A machine-learned model estimated all of the following values to approximate the stated functional; they are not calculations or measurements. Some random noise has been added.

Note on PdCoO2(01-12) (delafossite structure) coated with CuPd(110), with 13.5 Zr atoms per square nanometre at the boundary (remark: this method has passed no lab check, and failed one on pairs that react): work of separation (relaxed, with the impurity staying on whichever surface gives the lower energy) with ML-r2SCAN+rVV10 is 2.10 J/m2.
The ML-r2SCAN+rVV10 work of separation (relaxed separated slabs minus the joined interface, per unit area, with the impurity on its preferred side) for Ti5Si3(10-10) (Mn5Si3 structure) covered first with 1.1e15 atoms/cm² of B and then with NiAl(110) (remark: this method has passed no lab check, and failed one on pairs that react) is 3.27 J/m².
Turning to the Mo(110)/thortveitite-type Y2Si2O7(110) boundary decorated with N at 2/3 monolayer coverage (remark: this method failed a lab check: a work of adhesion's change between two substrates), the ML-r2SCAN+rVV10 relaxed separation work amounts to 0.73 J/m2.
In the ML-r2SCAN+rVV10 description of a layer of Cu(001) on a substrate of corundum-type Al2O3(11-20) with 2.8e14 atoms/cm² of H sandwiched between them (remark: this method failed a lab check: a work of adhesion's change between two substrates), the interfacial work of separation is 1.3 J/m2.
The entry for NiAl(110) on Ta2C(01-12) (anti-CdI2 structure) with 8.8e14 Ti atoms per square centimetre between them (remark: not checked against measurements) records the ML-r2SCAN separation energy per unit area (after relaxation, impurity kept on the side that minimizes the energy) as 2.9 J/m2.
We report the ML-r2SCAN+rVV10 relaxed film-substrate work of separation for Pd(111) deposited over 0.20 ML of S on HfO2(111) (baddeleyite structure) (remark: this method failed a lab check: a work of adhesion's change between two substrates) as 0.6 J/m².
Within the ML-r2SCAN approximation, the relaxed work of adhesion for LaOBr(001) (matlockite structure) covered first with 0.56 ML of N and then with Cr(110) (remark: not checked against measurements) takes the value about 0.1 J/m².
